Predictions of a model fitted to DFT:

| Formula | Symmetry | Functional | Bulk elastic modulus [GPa] |
|---|---|---|---|
| UW4P2 | P42/mnm | ML-r²SCAN | 240 |
| orthorhombic SnAgZrMg | #47 | ML-r²SCAN | 89 |